ML-r2SCAN+rVV10 gives the (10-1) surface of Ca5PbS6 (C2/m) a valence band maximum below the vacuum level of 4.89 eV.
ML-r2SCAN+rVV10 gives the (001) facet of ZrBaN₂ (P4/nmm) a valence band maximum below the vacuum level of 2.27 eV.